crystal  symmetry  system  method  result
Ni<sub>2</sub>CeO<sub>4</sub>  #91  Ni vacancy migration, ion charge: 2, path: the easiest  ML-r2SCAN on a learned potential's paths  migration barrier 0.9 eV
Li2Bi2S3O  Pnnm  (021) surface, from the bulk band edges  ML-hybrid DFT (HSE06)  ionization energy 5.4 eV